These calculated values have been blurred a little, so none is exact

A complex of Al in place of one Ga atom and an extra, interstitial Ga atom in wurtzite GaN in P63mc was studied in approximate HSE06 (remark: Al_Ga–Ga_i(+3) has rearranged away from the named sites), where its binding energy of the pair in charge state +3 equals 0.56 eV.

A nearest-neighbor pair of a vacancy on the C site and Ti substituting for Si in 4H-SiC was studied in approximate HSE06, where its stabilization energy of the pair in Ti_Si(0) + v_C(+2) → Ti_Si–v_C(+2) equals 0.81 eV.

Interstitial H immediately neighbouring As occupying one Ge site in tetragonal GeO2 was studied in approximate HSE06, where its fixed-charge binding energy (q = 0) equals 0.96 eV.

Within approximate HSE06, Al on the Y sublattice with a single O interstitial as its nearest neighbour in cubic Y2O3 in Ia-3 is found to have a binding energy of the 0 complex of 0.62 eV.

The nearest-neighbour pair of a vacant Zr site and P at a site normally held by Si in zircon, ZrSiO4 was studied in approximate HSE06 (remark: P_Si–v_Zr can rearrange into a lower defect; some electrons of P_Si(-3) may be the host's own; v_Zr(-4) may not be converged), where its binding energy for E_F pinned at the host's own trapped electron's level equals -0.2 eV.

The Al_Ti-V_O complex in rutile TiO2 in P42/mnm was studied in approximate HSE06 (remark: sensitive to the host's soft mode), where its reaction energy gain for Al_Ti(0) + v_O(+2) → Al_Ti–v_O(+2) equals 0.37 eV.

The As_Si-P_Si complex in alpha-quartz SiO2 in P3221 was studied in approximate HSE06 (remark: the host may rearrange around As_Si–P_Si(0)), where its binding energy (positive if they attract) (between neutral defects) equals 4.65 eV.

Within approximate HSE06, C substituting for Al and Y substituting for Al side by side in alpha-Al2O3 in R-3c is found to have an energy released by the reaction C_Al(+1) + Y_Al(0) → C_Al–Y_Al(+1) of 0.72 eV.

B on Ge's site next to interstitial F in zinc-blende SiGe in F-43m (an ordered alloy) was studied in approximate HSE06 (remark: B_Ge–F_i(0) can rearrange into a lower defect; B_Ge–F_i can rearrange into a lower defect; F_i(+1) can rearrange into a lower defect; F_i can rearrange into a lower defect), where its binding energy for B_Ge(-1) + F_i(+1) → B_Ge–F_i(0) equals 0.6 eV.

The B_Ge-S_Ge complex in Ge-I was studied in approximate HSE06, where its fixed-charge binding energy for B_Ge(-1) + S_Ge(+1) → B_Ge–S_Ge(0) equals 0.18 eV.

Within approximate HSE06, a complex of substitutional Be on the Ga sublattice and S replacing an As atom in zinc-blende GaAs is found to have a stabilization energy of the pair in Be_Ga(-1) + S_As(+1) → Be_Ga–S_As(0) of 0.18 eV.

The Ta_Hf-Y_Hf pair in m-HfO2 was studied in approximate HSE06, where its binding energy with pair and constituents neutral equals 4.25 eV.